Estimates, from a fitted model

Columns: ML-estimated atomic volume [Å³]; ML-estimated melting point [kelvins]; ML-estimated formation enthalpy [eV/atom]
KV2AgO4F4 | 13.75, 749, -2.40
BaCrFeGe2 | 20.2, 1291, -0.37
RbBSe2 | 29.5, 743, -0.74
K2SnI5Cl | 39.6, 659, -1.09
P63/mmc Cs3Co2Br9 | 33.1, 743, -1.34
C2Ag6O4S | 15.09, 892, -0.44
C2/c C2O4I4S3 | 25.4, 417, -0.42
NaV2As3O12 | 12.68, 1190, -1.88
V5S7 | 16.02, 1566, -1.16
Rb2H4RuNCl5O3 | 18.81, 485, -1.17
R3c Cs3TbS3O12 | 18.29, 1030, -2.25
InGeW | 17.75, 1464, 0.06
Bi3O4 | 16.83, 1128, -1.20
MoZr3P3 | 17.23, 2282, -1.31
C10H6Cl2GeBr4N2 | 16.78, 486, -0.13
Br2H4MnO8 | 12.04, 510, -0.68
BaBe2Sn2O7 | 12.01, 1824, -2.56
Mn3Al0.728In0.182C | 11.81, 1473, -0.19
Fmm2 CdHg4C6O6Br4N6 | 19.53, 591, -0.42
CsInAs2Se7 | 30.0, 768, -0.43
CoP2S2O4F12 | 14.40, 389, -2.20
Sb6Cl18O | 28.8, 378, -0.97
P2_12_12_1 CdHOF | 11.27, 1013, -1.68
TaH8N2OF5 | 8.81, 474, -1.57
P-1 Mg7Sb10Cl8O18 | 17.75, 1011, -1.95
C2H5KO6Ti2Zn | 11.42, 916, -1.58
DyYPb | 28.7, 1935, -0.65
F-43m Tl4LuS | 26.2, 919, -0.43
H8C2S2BrN4Cl3 | 14.06, 362, -0.18
Ta2Mn2C3 | 10.64, 2357, -0.43
ONi3N | 9.44, 1478, -0.40
KNiSnF6 | 14.80, 1056, -2.57